Surrogate-model predictions (not calculations).

[ML-r2SCAN+rVV10] Ag8Cu8Zn8Sn7WS32 in I-4: E_f = -0.48 eV atom⁻¹
[ML-r²SCAN] LaBi2H3O3 in P3: E_f = -1.39 eV atom⁻¹
[ML-revTPSS] LaY2AlC in P4/mmm: E_f = -0.33 eV atom⁻¹
[ML-r2SCAN+rVV10] C16Zn10N2O3 in P-1: E_f = -0.20 eV atom⁻¹
[ML-r²SCAN] K2TbF5 in Pnma: E_f = -3.75 eV atom⁻¹
[ML-r²SCAN] NbWMo2B4 in Amm2: E_f = -0.59 eV atom⁻¹
[ML-r²SCAN] ReRuAlSi2 in I4mm: E_f = -0.55 eV atom⁻¹
[ML-r²SCAN] Ca4AuSn8 in Pmm2: E_f = -0.45 eV atom⁻¹
[ML-r2SCAN+rVV10] AgPdSbTe3 in Pnma: E_f = -0.16 eV atom⁻¹
[ML-r²SCAN] Pt2FeGe3 in P21/c: E_f = -0.29 eV atom⁻¹
[ML-r2SCAN+U] Sr6Ca2U3Mo3O26 in P21: E_f = -3.05 eV atom⁻¹
[ML-r2SCAN+rVV10] VWInGa2 in Immm: E_f = -0.04 eV atom⁻¹